{"compound": "LiVO₂(OH)₂(001) surface", "space_group": "P2₁", "method": "ML-r²SCAN", "γ_surf [J/m^2]": 0.29}
{"compound": "Ca₂La₄In₅Sn₃Ru₃(101) surface", "space_group": "Immm", "method": "ML-r²SCAN", "γ_surf [J/m^2]": 0.91}
{"compound": "LaBiO₂(130) surface", "space_group": "Cmcm", "method": "ML-r²SCAN", "γ_surf [J/m^2]": 0.57}
{"compound": "Sc10Rh3Se20S4", "space_group": "R3", "system": "(10-11) surface", "method": "ML-r²SCAN", "γ_surf [J/m^2]": 0.48}
{"compound": "SbTe2Se6", "space_group": "P-31m", "system": "(0001) surface", "method": "ML-r²SCAN+rVV10", "γ_surf [J/m^2]": 0.16}
{"compound": "TmCsMo2S8", "space_group": "P4/nnc", "system": "(100) surface", "method": "ML-r²SCAN", "γ_surf [J/m^2]": 0.15}
{"compound": "MgIrB₄(010) surface", "space_group": "Pbam", "method": "ML-r²SCAN", "γ_surf [J/m^2]": 2.36}
{"compound": "Na₃Y₃(GdO₃)₄(0001) surface", "space_group": "P6₃mc", "method": "ML-r²SCAN+rVV10", "γ_surf [J/m^2]": 0.87}